A fitted model's guesses for materials that may not exist (not first-principles results)

Formula  Symmetry  Theory  Hydrostatic pressure coefficient of the energy gap [meV/GPa]
orthorhombic Mg2PdF6  Cmce, No. 64  ML-r2SCAN  4
monoclinic RbNb3O6(VO4)2  P2_1/m, No. 11  ML-r2SCAN+U  10
triclinic Sr5Y2Al2TeSe12  P-1, No. 2  ML-r2SCAN+rVV10  -29
triclinic Ca2NiHgGe8O14  P1, No. 1  ML-r2SCAN+U  -22
monoclinic CaAlInP2S11  C2, No. 5  ML-r2SCAN+rVV10  -12
Ac3Mg4ZnAs3Se8  Pnma  ML-r2SCAN  -9
orthorhombic ordered Zn0.5Mg0.5S  Pna2_1, No. 33  ML-r2SCAN  77
tetragonal In3GaGeTe2S6  I-4m2, No. 119  ML-r2SCAN  48